ML-r2SCAN+rVV10 predicts that Hf(10-10)/AlAs(110), fit 2 has an interface dipole of -0.47 eV.
ML-r2SCAN shifted to the HSE06 gap gives Sb2AsPSe6 (P-1, #2) an efficiency of an ideal solar cell 0.5 μm thick by direct absorption of 23.0 %.